Estimates for ideal, clean interfaces

estimated r2SCAN+rVV10 run on La(001)/SrO-ended cubic perovskite-structured SrTiO3(001) (remark: this method failed a lab check: a work of adhesion's change between two substrates) finished: work of separation = 1.07 J/m²
estimated r2SCAN+rVV10 run on Cmcm YGe(001) on top of P4/mmm MnPt(001) finished: work of separation = 2.68 J/m²
estimated r2SCAN+rVV10 run on P63/mmc Co(10-10) on P21/m NbSe3(001) finished: work of separation = 1.86 J/m²
estimated r2SCAN+rVV10 run on Os(0001)/molybdenum disilicide-structured WSi2(101) (remark: this method has passed no lab check, and failed one on pairs that react) finished: work of separation = 4.71 J/m²
estimated r2SCAN+rVV10 run on Ag(111)/Sc-ended aluminium diboride-structured ScB2(0001) (remark: this method has passed no lab check, and failed one on pairs that react) finished: work of separation = 2.75 J/m²
estimated r2SCAN+rVV10 run on Cu(001) on Pd2Si(10−11) (Fe2P structure) (remark: this method has passed no lab check, and failed one on pairs that react) finished: work of separation = 2.73 J/m²
estimated r2SCAN+rVV10 run on Cmc2_1 MoP2(010) on top of Fd-3m LaMg2(100) finished: work of separation = 2.59 J/m²
estimated r2SCAN+rVV10 run on Cmcm CrB(010) on top of I4/mcm KInTe2(100) (remark: this method failed a lab check: work of separation) finished: work of separation = 1.84 J/m²